# Approximate values from a learned model for known or invented materials (not calculations)

According to ML-r2SCAN with hybrid band edges, amorphous Sm0.6Ti0.4O1.7 on Si (remark: a learned potential made the glass; this method failed a lab check; 4f levels left out) has a conduction-band offset ΔEc (Sm0.6Ti0.4O1.7 minus Si) of 1.18 eV.